PuK3F8 (I4/mmm) | ML-DFT (r2SCAN) | hole eff. mass (ab plane): 19.2 m₀
MnNa8O6 (R-3) | ML-r2SCAN+U | hole eff. mass (ab plane): 15.7 m₀
RbRaVF6 (P3m1) | ML-r2SCAN+U | hole eff. mass (ab plane): 24.2 m₀
YHSe (P-6m2) | ML-DFT (r2SCAN) | hole eff. mass (ab plane): 0.193 m₀
Sr2LaRuO6 (R-3) | ML-DFT (r2SCAN) | hole eff. mass (ab plane): 3.1 m₀
LiCs5Sb2 (P63/mmc) | ML-r2SCAN+rVV10 | hole eff. mass (ab plane): 2.17 m₀
Ba3CoH3N3 (P63/m) | ML-DFT (r2SCAN) | hole eff. mass (ab plane): 9.6 m₀
BeMgRb2Sb2 (P-4m2) | ML-DFT (r2SCAN) | hole eff. mass (ab plane): 0.39 m₀
Ni2FeGaO4 (P-3m1) | ML-r2SCAN+U | hole eff. mass (ab plane): 3.9 m₀
C21H21ClCo (R3) | ML-r2SCAN+rVV10 | hole eff. mass (ab plane): 30.3 m₀
Ga2NaCsH8 (R-3) | ML-DFT (r2SCAN) | hole eff. mass (ab plane): 3.4 m₀
CaSr2PCl3 (P4/mmm) | ML-r2SCAN+rVV10 | hole eff. mass (ab plane): 0.51 m₀
Cr3Ca2C3N8 (R-3) | ML-DFT (r2SCAN) | hole eff. mass (ab plane): 4.0 m₀
K2SBr4 (I4/mmm) | ML-r2SCAN+rVV10 | hole eff. mass (ab plane): 3.7 m₀
CaBa3S4 (P4/mmm) | ML-r2SCAN+rVV10 | hole eff. mass (ab plane): 0.84 m₀
Ag5I4F (R3m) | ML-r2SCAN+rVV10 | hole eff. mass (ab plane): 0.65 m₀
MoGa2MgN4 (I-42m) | ML-DFT (r2SCAN) | hole eff. mass (ab plane): 1.33 m₀
NdBi3O4I4 (P4mm) | ML-r2SCAN+rVV10 | hole eff. mass (ab plane): 0.51 m₀
BiTl4SbCl12 (P4/mmm) | ML-r2SCAN+rVV10 | hole eff. mass (ab plane): 1.46 m₀
MnBiKCl6 (P-31c) | ML-r2SCAN+U+rVV10 | hole eff. mass (ab plane): 16.2 m₀
NH8F5 (I41/a) | ML-r2SCAN+rVV10 | hole eff. mass (ab plane): 27.0 m₀
BiNa2K2SbH2 (I4/mmm) | ML-r2SCAN+rVV10 | hole eff. mass (ab plane): 0.56 m₀
Ca5OSe4 (I4) | ML-r2SCAN+rVV10 | hole eff. mass (ab plane): 0.96 m₀
Zn2Tl2KF7 (I4/mmm) | ML-DFT (r2SCAN) | hole eff. mass (ab plane): 1.19 m₀
GaTlTeO6 (P-31c) | ML-DFT (r2SCAN) | hole eff. mass (ab plane): 7.1 m₀
BiLiTe2 (R-3m) | ML-DFT (r2SCAN) | hole eff. mass (ab plane): 0.53 m₀
MoLa6O12 (R-3) | ML-DFT (r2SCAN) | hole eff. mass (ab plane): 4.6 m₀
RhMnKCl6 (P-31c) | ML-r2SCAN+rVV10 | hole eff. mass (ab plane): 12.5 m₀
Sc2TeO6 (P321) | ML-DFT (r2SCAN) | hole eff. mass (ab plane): 11.8 m₀
RaCo2As2O8 (R-3) | ML-r2SCAN+U | hole eff. mass (ab plane): 5.6 m₀
Ta2NdK3O8 (P-3m1) | ML-DFT (r2SCAN) | hole eff. mass (ab plane): 5.5 m₀
K2PdP2S6 (R3m) | ML-r2SCAN+rVV10 | hole eff. mass (ab plane): 1.93 m₀